ML-r2SCAN gives a Hf₃Y/HfO₂ gate stack (remark: a learned potential made the glass) a work per unit area to separate the interface without relaxation of 3.64 J/m².

ML-r2SCAN predicts that Zn in Pd at 700 K has a ΔG_seg (bulk → GB) of -0.11 eV.

ML-r2SCAN predicts that the (211) facet of tetragonal Hf₅Ge₃ in I4/mcm has an E_surf of 1.87 J/m².

ML-r²SCAN+rVV10 gives a-Si0.4Zr0.32Y0.28OxNy (N/(N+O) = 0.15) (remark: a learned potential made the glass) a formation energy per atom of -3.14 eV atom⁻¹.

ML-r2SCAN predicts that RhCr2Ga in Ama2 (remark: without LO-TO splitting) has a highest phonon wavenumber at q = 0 (without LO–TO splitting) of 259 cm⁻¹.

ML-r²SCAN+rVV10 predicts that hexagonal RbSrMgBr₅ in P6̄m2 has a shear modulus of 8.3 GPa.

ML-r2SCAN gives CaSi on AlGaAs2(110) a γ_int of -0.46 J/m².

ML-r²SCAN with HSE06 band edges predicts that PtSi on ZnO(0001) (remark: this method failed a lab check) has an n-type Schottky barrier of -0.55 eV.